The following values are all machine-learning estimates of the named functional's results, rather than calculations or measurements. Some random noise has been added.

The surrogate r²SCAN+rVV10 relaxed separation work (lower of the values for leaving the impurity on the film or on the substrate) for an overlayer of Ag(111) on α-cristobalite-type SiO₂(111) with a sheet density of 1.0e15 Cl atoms per cm² at the buried interface (remark: this method failed a lab check: a work of adhesion's change between two substrates) is about 0.4 J/m².
The entry for the Mn interstitial paired with Si-site vanadium in zinc-blende Si0.5Ge0.5 (ordered alloy) records the surrogate DFT-HSE06 binding energy (positive if they attract) (between neutral defects) as about 1.4 eV.
For a system consisting of a W–vacancy defect pair (W_B–V_N) in h-BN, the surrogate DFT-HSE06 complex binding energy (neutral defects, energy released on pairing) is about 3.9 eV.
The surrogate DFT-r2SCAN value of the work of separation (relaxed separated slabs minus the joined interface, per unit area, with the impurity on its preferred side) for V₂C(110) covered first with Si at a dose of 1.4e15 cm^-2 and then with Ag(001) (remark: not checked against measurements) is 1.6 J/m².
[surrogate DFT-HSE06] The E_bind for neutral pair from neutral constituents (positive means attraction) for a ruthenium–vacancy defect pair (Ru(Si)–V(Si)) in silicon (Si) is 2.2 eV.
In this work, the binding energy (positive if they attract) (between neutral defects) for a zinc substitutional on germanium complexed with an interstitial vanadium atom in zinc-blende SiGe (atomically ordered alloy) at the surrogate DFT-HSE06 level is 1.8 eV.
Result for a film of Cd(0001) on LiTaO₃(112̄0) with 1.4e15 atoms/cm² of Mn at the interface (remark: this method failed a lab check: a work of adhesion's change between two substrates), surrogate r²SCAN+rVV10 level, work of separation (relaxed, with the impurity staying on whichever surface gives the lower energy): 1.3 J/m².
